1. Sc<sub>8</sub>Nb<sub>2</sub>Sb<sub>5</sub>N<sub>5</sub> (C2/m): ML-r²SCAN+rVV10 incompressibility 107 GPa
2. amorphous Ge<sub>0.81</sub>Ta<sub>0.19</sub>O<sub>2.1</sub>: ML-r²SCAN (remark: a learned potential made the glass) ΔE<sub>form</sub> -2.29 eV/atom